Estimates, from a fitted model

For each compound: ML-estimated static relative permittivity; ML-estimated energy gap [eV]
Ba2ZnWS6 | 17 1.8
ErAlS3 | 14 3.2
KAu4Br4Cl9 | 6.2 1.8
P4mm Ti0.78Sn0.22PbO3 | 240 3.7
CaMg0.9Co0.1Si2O6 | 7.7 4.9
ZnCo2C8O8 | 4.0 4.1
Ti2N2O | 43 1.5
KAgWO4 | 9 3.5
RbMnH3 | 8 2.8
Ba3Na4Co6Se8O9 | 12 1.2
Be0.1Mg0.9O | 10 7.6
Sr2LaNbO6 | 33 4.0
tetragonal Ba8HfZr7O24 (No. 107) | 48 4.7
SmGaSe3 | 15 1.8
BaMgMo2O8 | 8 4.3
Cs0.5Rb0.5F | 7.5 9.8
Sm0.7La0.3N | 59 1.3
orthorhombic DyYO3 (No. 62) | 21 5.8
CaGdCd2P3 | 21 1.2
EuSbO4 | 14 3.7
TiCdFe2O6 | 23 1.9
Fe2Ti2GeO9 | 23 2.2
PbZr0.1Ti0.9O3 | 120 3.7
monoclinic LaH2BrO2 (No. 11) | 11 5.8
Sr4NdB3O10 | 11 5.8
La2I2Cl2O7 | 11 4.3
Ca0.82Sr0.18MnO3 | 37 1.4
Sr2NiGe2O7 | 9 4.0
Eu3In4As3P3 | 18 0.55
Ca3.4PrZn0.6B3O10 | 11 5.6
CsBr0.75I0.25 | 6.5 6.5
orthorhombic EuTiPO6 (No. 62) | 17 3.1